Rough figures, taken from calculations and perturbed at random

formula  space group  case  functional  result
LiTaO3  R3c  interstitial Cl atom in charge state +1, rhombohedral  approximate r2SCAN  hopping barrier for long-range diffusion (in all three dimensions) 0.75 eV
GeO2  P42/mnm  Sb(i) carrying total charge +5, rutile  approximate r2SCAN  hopping barrier for long-range diffusion (along [0 1 0]) 2.39 eV